Values estimated by a neural network for possibly hypothetical materials.

KLi6BiO6 (space group #166) by ML-r2SCAN -> K0 84 GPa
SiMo2P4O14 (space group #1) by ML-G0W0 with spin-orbit coupling -> predicted band gap Eg 4.41 eV
bilayer NaSnPO3F(OH) by ML-r2SCAN+rVV10 (remark: this method failed a lab check) -> separation energy per unit area 0.565 J/m2
In3Cu (space group P4/mmm) by ML-r2SCAN (remark: without LO-TO splitting) -> highest phonon wavenumber at q = 0 (without LO–TO splitting) 157 1/cm